Values estimated by a neural network for real and hypothetical materials (not first-principles results)

ML-HSE06 + spin-orbit coupling run on interface of In₀.₁₂₅Al₀.₃₇₅Ga₀.₅N with AlₓGa₁₋ₓN (x = 0.9375) on a (101̄0) GaN substrate (remark: this method failed a lab check) finished: conduction band lineup (second layer measured from the first layer) = 1.03 eV
ML-r2SCAN run on CaLaO(BO3) (Pnma), (210) surface, from the bulk band edges finished: VBM depth below vacuum = 5.61 eV
ML-r2SCAN run on AlSc4O5 (I-4) finished: heat of formation = -3.07 eV per atom
ML-r2SCAN run on amorphous Sb15Mg33Te52 (remark: a learned potential made the glass) finished: ε(0) = 19.1
ML-r²SCAN, from the Fermi surface run on cubic HfZnNi₃Au₁₇ (Fm3̄m, cubic) finished: ⟨ωp⟩ = 4.52 eV
ML-HSE06 run on rhombohedral Si₅H₁₄C₅O₂ (R3̄m, rhombohedral) finished: estimated bandgap = 5.56 eV
ML-r2SCAN run on solid solution of mercury in silver at a temperature of 700 K finished: GB segregation free energy = -0.13 eV
ML-r2SCAN run on Ta2NH (Pbcn) finished: resistivity ρ at 300 K = 24.9 μΩ·cm